A fitted model's guesses for real and hypothetical materials.

ML-HSE06 run on Ca3Te2O in C2/c finished: estimated band gap = 2.80 eV
ML-r2SCAN+rVV10 run on AuH in No. 216 finished: bulk modulus K = 72 GPa
ML-r2SCAN+U run on NaV3O7 in No. 5 finished: E_form = -2.40 eV per atom
ML-r2SCAN with HSE06 band edges run on Mg6Bi3As in No. 148, As vacancy (V_As), at the chemical potential limit most favorable to the defect (remark: further charges may be stable) finished: formation energy with the Fermi level at midgap = 1.40 eV
ML-r2SCAN with HSE06 band edges run on Ba2Hg(BO3)2 in No. 61, substitutional W impurity at the B site (W_B) (remark: further charges may be stable) finished: (0/+) CTL above the VBM = 2.93 eV
ML-HSE06, on the structure from r2SCAN+U run on Bi3SbO7 in P1 finished: ε_inf = 5.09
an ML model of a learned potential run on amorphous Ti72As17Ta11 oxide finished: mass density = 4.53 g/cm³
ML-r2SCAN run on (111)-oriented CaMg3Ni2H8 surface in No. 15 finished: VBM depth below vacuum = 3.65 eV
ML-r2SCAN run on S in Ir at 450 K finished: ΔG_seg (bulk → GB) = -1.92 eV
ML-r2SCAN run on amorphous Co57Al27Fe6Zr10 (remark: a learned potential made the glass; the modulus is about 15% above a fully relaxed glass's) finished: modulus of elasticity in tension = 144 GPa
ML-r2SCAN run on LuAlBr6 in Pmmn, (010) surface, from the bulk band edges finished: VBM depth below vacuum = 7.55 eV
ML-r2SCAN run on (0001)-oriented SrLu4TiAl6O18 surface in No. 146 finished: VBM depth below vacuum = 5.43 eV
ML-r2SCAN run on a-TiO2-Ta2O5-Nb2O5 (24.8 mol% Ta2O5 and 2.5 mol% Nb2O5, balance TiO2) (remark: a learned potential made the glass) finished: zero-frequency dielectric constant = 25.0
ML-r2SCAN with HSE06's shift run on amorphous Ge30P12Ga8Bi50 (remark: a learned potential made the glass; this method failed a lab check) finished: estimated Eg (Tauc) = 0.51 eV
ML-PBEsol run on Li2MnCo5AgGe in No. 109 finished: shear modulus G = 59 GPa
ML-r2SCAN run on ZnO(0001) with an Ir2Si overlayer finished: energy per unit interface area = 0.50 J/m2
ML-HSE06 run on ErHf3Sc3Co8Os3 in No. 123 (remark: 4f levels left out) finished: estimated band gap = 0.00 eV
ML-r2SCAN run on V2Rh3Pd in No. 65, neutral Pd vacancy (Vac_Pd), Pd-rich conditions finished: formation energy E_f = 2.19 eV
ML-r2SCAN+rVV10 with HSE06 band edges run on cubic TiN(100) on a trigonal Sm2O2S(01-11) substrate (remark: this method failed a lab check; 4f levels left out) finished: electron barrier height = 0.79 eV
ML-r2SCAN run on Sn in No. 139, yttrium dissolved at low concentration finished: solution energy relative to the elemental solute = -1.23 eV
ML-HSE06 run on KCr2F12 in No. 2 finished: estimated band gap = 1.83 eV
ML-r2SCAN with HSE06 band edges run on NaTlBaO3 in Cc, interstitial O, in the growth that favours it most (remark: further charges may be stable) finished: formation energy with the Fermi level at midgap = 1.69 eV
ML-r2SCAN+rVV10 run on K2InCl3 in Pmmn finished: average electron effective mass = 0.80 m_e
ML-r2SCAN run on Ti2Co3Ni in R-3m, (01-12) surface finished: H adsorption energy (r2SCAN) = -0.96 eV
ML-r2SCAN+rVV10 run on Sr8Cr2Ir4O21 in No. 5 finished: bulk modulus K = 150 GPa
ML-r2SCAN run on SrY2In3 in No. 123 finished: plasma frequency = 3.62 eV
ML-r2SCAN run on a-Hf0.63Al0.33Zr0.04O1.67N0.11 (remark: a learned potential made the glass) finished: zero-frequency dielectric constant = 16.7
ML-r2SCAN+rVV10 with HSE06 band edges run on In(101) deposited on MgCO3(10−14) (calcite type) finished: electron barrier height = 2.35 eV
ML-r2SCAN+rVV10 run on Na3PaS4 in No. 65, neutral Na vacancy (V_Na), Na-rich conditions finished: formation energy E_f = 3.63 eV
ML-PBEsol run on SrRu4Ge6 in No. 121 finished: shear modulus G = 73 GPa
ML-r2SCAN run on Pt in No. 225, germanium dissolved at low concentration finished: solution energy relative to the elemental solute = -0.72 eV
ML-r2SCAN with HSE06 band edges run on Y4Hf3O12 in No. 2, substitutional Mg impurity at the Y site (Mg_Y) (remark: further charges may be stable) finished: acceptor ionization energy (-/0) = 1.31 eV